ML-HSE06+SOC gives CdTe/Cd₀.₈₁₂₅Mg₀.₁₈₇₅Se₀.₂₅Te₀.₇₅, coherently strained to (001)-oriented MgTe (remark: this method failed a lab check) a VBO (CdTe relative to Cd₀.₈₁₂₅Mg₀.₁₈₇₅Se₀.₂₅Te₀.₇₅) of 0.2 eV.